Output of a DFT surrogate for possibly hypothetical materials:

1. AlZn11Cu11 (P-1): ML-r2SCAN formation energy -0.08 eV per atom
2. AgNi14CoTh16N32 (I4/m, no. 87): ML-r2SCAN formation energy -1.08 eV per atom
3. Ti3Os2Rh (P-3m1, no. 164): ML-r2SCAN formation energy -0.79 eV per atom
4. Zr3Be2Pb2Si2 (P-3m1, no. 164): ML-r2SCAN formation energy -0.47 eV per atom
5. LiAlSeS (I-42m): ML-r2SCAN+rVV10 formation energy -1.35 eV per atom
6. Zn2InGa6 (C2/m, no. 12): ML-r2SCAN formation energy 0.11 eV per atom
7. SrCuZnSi2 (I-4m2, no. 119): ML-r2SCAN formation energy -0.39 eV per atom
8. Zr5Ni3 (I4/mcm, no. 140): ML-r2SCAN formation energy -0.29 eV per atom
9. TiGeWO6 (P1, no. 1): ML-r2SCAN formation energy -2.37 eV per atom
10. YLa6S8 (C2/m, no. 12): ML-r2SCAN formation energy -2.47 eV per atom
11. VPd5P (R3): ML-r2SCAN formation energy -0.40 eV per atom
12. Y3AlN (I41/a): ML-PBEsol formation energy -0.95 eV per atom
13. YHfZn3 (Cmcm, no. 63): ML-r2SCAN formation energy -0.32 eV per atom
14. RbKAgBi (Amm2, no. 38): ML-r2SCAN+rVV10 formation energy -0.37 eV per atom
15. Ho2Mo (C2/m): ML-r2SCAN formation energy 0.05 eV per atom
16. double perovskite Sr2NdSbO6: ML-r2SCAN formation energy -2.87 eV per atom